Estimates from a network trained on simulations for known or invented materials.

Crystal	Functional	Contact potential [eV]
Fm-3m Ac(100) on Fm-3m TaN(100), fit 2	ML-r2SCAN+rVV10	-0.38
fcc Au(111) with an orthorhombic Ru2Si(010) overlayer	ML-r2SCAN+rVV10	-0.39
hexagonal PtSn(10-10) with a hexagonal Zr5Al3C(10-10) overlayer	ML-r2SCAN+rVV10	0.13
hexagonal SrPd5(0001) with a rhombohedral Ti5Al2C3(0001) overlayer	ML-r2SCAN+rVV10	-0.49
tetragonal NbTe4(100) with a fcc Pd(111) overlayer	ML-r2SCAN+rVV10	0.51
C2/m NbAs2(001) on I-43m Pd16S7(110)	ML-r2SCAN+rVV10	-0.97
CsCl-type NdHg(111) with a monoclinic TaSe3(10-1) overlayer	ML-r2SCAN+rVV10	2.37
Pbcn W2C(010) on P4/mmm MnPd(110)	ML-r2SCAN+rVV10	0.50